crystalline Ag3Ti deposited on amorphous HfSiO4, with 4.5 O/nm² at the interface by ML-DFT-r2SCAN (remark: a learned potential made the glass; this method failed a lab check) -> effective work function 4.78 eV